Output of a DFT surrogate for possibly hypothetical materials:

When KAgIn2Sb8 (Pmn2_1) is calculated with ML-r2SCAN+rVV10, the estimated electronic band gap is 0.42 eV.
When the (11-3) surface of (TeF6)(F2) (C2/m) is calculated with ML-r2SCAN+rVV10, the surface energy γ is 0.10 J m-2.